Calculated results with some random noise added

approximate hybrid DFT (HSE06) gives the Zn–C complex (ZnAl–CAl) in sapphire (Al2O3) a pairing energy for C(Al)^+ + Zn(Al)^- ⇌ (C(Al)–Zn(Al))^0 (positive = bound) of 0.88 eV.
approximate hybrid DFT (HSE06) gives As on Ge's site next to As on Ge's site in rutile GeO2 in P42/mnm a pairing energy for As(Ge)^+ + As(Ge)^+ ⇌ (As(Ge)–As(Ge))^2+ (positive = bound) of -0.26 eV.
approximate hybrid DFT (HSE06) predicts that Sr on Hf's site next to interstitial H in HfZrO4 in Pc (an ordered alloy) has a pairing energy for Sr(Hf)^2- + H(i)^- ⇌ (Sr(Hf)–H(i))^3- (positive = bound) of 0.42 eV.
approximate hybrid DFT (HSE06) predicts that the Ga–B complex (Ga(i)–B(Ga)) in GaN has a pairing energy for B(Ga)^0 + Ga(i)^+ ⇌ (B(Ga)–Ga(i))^+ (positive = bound) of 3.22 eV.